Surrogate-model predictions

estimated r2SCAN+rVV10 run on SrCl2(111) (Fm-3m)/PbS(111) (Fm-3m) finished: work of separation = 0.17 J m-2
estimated r2SCAN+rVV10 run on Fd-3m LaRh2(111) on C2/m Pt3Si(11-1) finished: work of separation = 3.5 J m-2